Surrogate-model predictions

P42/mnm MoO2(001) on Fddd TiGe2(111); estimated r2SCAN+rVV10; work of interfacial separation 1.34 J/m^2
film of WS2(0001) on Ba3V2O8(01-12); estimated r2SCAN+rVV10; work of interfacial separation 0.28 J/m^2
P-6m2 TaN(11-20) on Cmcm NiB(110); estimated r2SCAN+rVV10; work of interfacial separation 3.74 J/m^2
film of TaS2(0001) on YbSi2(10-11); estimated r2SCAN+rVV10; work of interfacial separation 1.13 J/m^2
film of Zr5Te6(10-10) on Be(0001); estimated r2SCAN+rVV10; work of interfacial separation 1.29 J/m^2
P63/mmc Ho(0001) on Fm-3m TiN(100); estimated r2SCAN+rVV10; work of interfacial separation 2.45 J/m^2
film of Ti2GaC(0001) on SrAs(10-10); estimated r2SCAN+rVV10 (remark: this method failed a lab check: work of separation); work of interfacial separation 2.45 J/m^2
film of Gd2BiO2(101) on ZrSi2(001); estimated r2SCAN+rVV10; work of interfacial separation 1.34 J/m^2
film of NdGa2(10-11) on Cu3Sn(021); estimated r2SCAN+rVV10; work of interfacial separation 2.16 J/m^2
RuB2(110) with a Ga(010) overlayer; estimated r2SCAN+rVV10 (remark: this method has passed no lab check, and failed one on pairs that react); work of separation (WoS) 2.44 J/m^2
film of Nb(110) on GeS(100); estimated r2SCAN+rVV10 (remark: this method failed a lab check: work of separation); work of interfacial separation 2.96 J/m^2
P63/mmc Lu(10-10) on P4/nmm BaHBr(001); estimated r2SCAN+rVV10 (remark: this method failed a lab check: work of separation); work of interfacial separation 0.52 J/m^2